Estimates, from a fitted model

ML-estimated volume per atom [Å³]:
HgSb2H2Cl14 26.8
Dy2BH3O3 10.68
C11Li8ClAs3O 15.56
Ta4Se16S3 24.1
Sb0.02As1.98CS2O2F2 18.71
Ce2NiTb10 intermetallic 30.8
Er2NiPt2 intermetallic 18.42
SC6H4BrO 12.80